Surrogate-model predictions

estimated r²SCAN+rVV10 gives zinc metavanadate (201) deposited on tetragonal lead titanate (210) a work of separation W_sep of 1.53 J/m^2.
estimated r²SCAN+rVV10 gives Ce(001) on Ni2B(112) (CuAl2 structure) (remark: this method has passed no lab check, and failed one on pairs that react) a work of separation W_sep of 3.91 J/m^2.